compound  space group  theory  remark  result
YInO3/Ba0.5Pb0.5Hf0.75Ti0.25O3 on SrHfO3(001)  -  an ML model of a dielectric-dependent hybrid with spin–orbit coupling  this method failed a lab check  conduction-band offset (Ba0.5Pb0.5Hf0.75Ti0.25O3 minus YInO3) -0.6 eV
Pt2B(10-10) (P6_3/mmc) contact on YNiSb(110) (F-43m)  -  ML-r2SCAN+rVV10 with HSE06 band edges  this method failed a lab check  φBn 0.2 eV
Fe3Lu on ZrO2  -  ML-r2SCAN  a learned potential made the glass  unrelaxed Wad 3.5 J/m^2
CaAg(001) (Cmcm)/ErAuSn(110) (F-43m)  -  ML-r2SCAN+rVV10  this method failed a lab check  work of separation W_sep 1.9 J/m^2
AgSn4Te5  I4/mmm  ML-r2SCAN+rVV10  -  predicted band gap 0.0 eV
CsCa2Cu3Sn2Te2Se6  I-4  ML-HSE06  -  heat of formation -0.9 eV per atom
TlIrCl4  C2/m  ML-r2SCAN+rVV10  -  effective mass of electrons 1.0 m_0
SrCaGaN2H  Pnma  ML-r2SCAN  -  r2SCAN electronic dielectric constant 5.3
LuScCu2  Fm-3m  ML-r2SCAN  -  modulus of rigidity 42 GPa
Ti2ScAg  C2/m  ML-r2SCAN  -  heat of formation 0.0 eV per atom
BN(0001) (P6_3/mmc)/Sb2Te(0001) (P-3m1)  -  ML-r2SCAN+rVV10  this method failed a lab check  work of separation W_sep 0.3 J/m^2
CuAu(101)/MgO(001) interface  -  ML-r2SCAN+rVV10  this method failed a lab check  work of separation W_sep 0.7 J/m^2